ML estimates for possibly hypothetical materials (not simulated directly)

Q: What does ML-r²SCAN on a learned potential's paths give for vacancy-mediated S self-diffusion in LuY4GeS4 (space group I4/m) (path: the easiest)?
A: The activation energy for migration is 2.88 eV.

Task: estimate the ML-r²SCAN+rVV10 with HSE06 band edges result for a R-3m BaTiF6(01-12)/I4/mmm SrO2(001) stack.
Answer: VBO (BaTiF6 relative to SrO2) -4.19 eV

Q: What does ML-r²SCAN give for the (102) facet of Zn2GaAsN4 (space group I-42m)?
A: The ionization potential (IP) is 5.48 eV.

Task: estimate the ML-r²SCAN+rVV10 result for melt-quenched amorphous Nb0.76Al0.14Hf0.1O2.31 (remark: a learned potential made the glass).
Answer: mass density 4.54 g/cm^3

Task: estimate the ML-r²SCAN result for the (211) facet of KNbN2 (space group I-42d).
Answer: ionization potential (IP) 3.04 eV

Q: What does ML-r²SCAN give for the (0001) facet of Ta4Pt4Ga3 (space group P-3m1)?
A: The surface formation energy is 1.23 J/m2.

Q: What does an ML model of a dielectric-dependent hybrid+SOC give for the CaSnO3/Ca0.5Pb0.5SnO3 heterojunction, strained to K0.5Na0.5NbO3 (001) (remark: this method failed a lab check)?
A: The VBO (CaSnO3 relative to Ca0.5Pb0.5SnO3) is -1.57 eV.

Q: What does ML-r²SCAN give for melt-quenched amorphous Ta0.48Hf0.4Nb0.12O2.3 (remark: a learned potential made the glass)?
A: The static relative permittivity is 18.6.

Q: What does ML-r²SCAN give for La3Zr2SiC2 (space group C2221)?
A: The G is 39.2 GPa.

Task: estimate the ML model of a dielectric-dependent hybrid+SOC result for the β-Al0.25In0.25Ga1.5O3/β-Al0.5Ga1.5O3 heterojunction, strained to β-Al1.25Ga0.75O3 (010) (remark: this method failed a lab check).
Answer: CBO (β-Al0.5Ga1.5O3 relative to β-Al0.25In0.25Ga1.5O3) 0.59 eV

Q: What does ML-r²SCAN+rVV10 give for the SnPO3F bilayer (remark: this method failed a lab check)?
A: The work of separation is 0.312 J/m2.

Q: What does ML-r²SCAN give for the neutral Sc vacancy (V_Sc) in Sc4Ta2C5 (space group P2/m) (Sc-rich limit)?
A: The E_f is 4.97 eV.